## CdFrLiTe2 [I-4m2, #119], Fr antisite on the Te site (Fr_Te)
ML-DD-RSH-CAM results
remark: further charges may be stable
charge-state transition level (0/−1) referenced to the VBM: 2.38 eV

## F5GaSc2 [C2/c, #15], Ga interstitial (Ga_i)
ML-HSE06 hybrid DFT results
remark: further charges may be stable
charge-state transition level (0/−1) referenced to the VBM: 2.19 eV

## Cd2SeTe [P-4m2, #115], Se-site N (N_Se)
ML-r²SCAN+rVV10 with HSE06 band edges results
remark: further charges may be stable
charge-state transition level (0/−1) referenced to the VBM: 0.06 eV

## ScOCl [Pmmn], N on O's site
ML-r²SCAN+rVV10 with HSE06 band edges results
remark: further charges may be stable
charge-state transition level (0/−1) referenced to the VBM: 1.85 eV